## RhTaSe (space group Pmna)
ML-r2SCAN+rVV10 results
elastic stiffness constant C12: 68 GPa